Estimated by a model fitted to DFT

[ML-predicted r2SCAN+rVV10] ZnTe (100)/BaHfN2 (001): work of separation = 1.2 J/m²
[ML-predicted r2SCAN+rVV10] TaMoN (001)/AlP (110) (remark: this method failed a lab check: work of separation): work of separation = 0.98 J/m²